Neural-network predictions (not simulated directly)

Calculations on Na3V2HO7 (space group Cm) with ML-r2SCAN+rVV10 yield a formation energy of -2.31 eV/atom.
With ML-r²SCAN, we obtain for GeMoO4 (space group P-1) a formation energy of -1.91 eV/atom.
Calculations on Pt15CdSi8 (platinum cadmium silicide) (space group I-4m2) with ML-r²SCAN yield a formation energy of -0.71 eV/atom.
Calculations on the Ba-Ag compound Ba2Ag (space group I4/mmm) with ML-r²SCAN yield a formation energy of -0.16 eV/atom.